Values estimated by a neural network for possibly hypothetical materials (not calculations).

Formula; Space group; Case; Method; Remark; Result
monoclinic AlGa3N4(010) [wurtzite (11-20)] on top of cubic ZrB12(111), fit 3; -; -; ML-r2SCAN+rVV10; this method failed a lab check; work of separation 3.32 J/m²
Ga–Ge–Si–Se glass (14 at.% Ga, 12 at.% Ge, 7 at.% Si and 67 at.% Se); -; -; an ML model of a learned potential; -; density 4.02 g/cm³
Y3Sc3Bi2O14; P41, no. 76; -; ML-hybrid DFT (HSE06); -; estimated band gap 3.14 eV
monoclinic V2O5(001)/trigonal ZrS2(0001) interface; -; -; ML-r2SCAN+rVV10 with HSE06 band edges; -; valence offset (film less substrate) -2.26 eV
Tl2PbPuCl8; P2/m, no. 10; -; ML-hybrid DFT (HSE06); -; estimated band gap 1.52 eV
MnSiSe3; R-3; -; ML-DFT (r2SCAN); -; estimated band gap 0.60 eV
Ca3Pt4Ge2; C2/m, no. 12; -; ML-DFT (r2SCAN); -; plasma frequency 3.98 eV
Sr14Nb6O29; P1; -; ML-DFT (r2SCAN); -; bulk modulus 101 GPa
Co–W–Ti glass (86 at.% Co, 7 at.% W and 7 at.% Ti); -; -; ML-DFT (r2SCAN); a learned potential made the glass; formation energy 0.11 eV/atom
α-BiNbO4(100)/cubic AgCl(100) interface; -; -; ML-r2SCAN+rVV10 with HSE06 band edges; -; valence offset (film less substrate) -1.44 eV
Mg5PtAu2; Pbam, no. 55; -; ML-DFT (r2SCAN); -; formation energy -0.60 eV per atom
CdGeO2; I-42d, no. 122; at T = 300 K; ML-DFT (r2SCAN); -; isotopically pure lattice thermal conductivity 2.54 W/(m K)